At the ML-r²SCAN level, KScH2As2O8 [C2/c] (at 300 K) shows a κ_lat without phonon-isotope scattering of 1.34 W m⁻¹ K⁻¹.
At the ML-r²SCAN level, MgY2Se4 [Cmcm] (at 300 K) shows a κ_lat without phonon-isotope scattering of 2.23 W m⁻¹ K⁻¹.